Machine-learning estimates for real and hypothetical materials (not simulated directly).

F6 Fr2 Mo1 Na1 (Fm-3m, #225) by ML-r²SCAN+U → estimated band gap 4.55 eV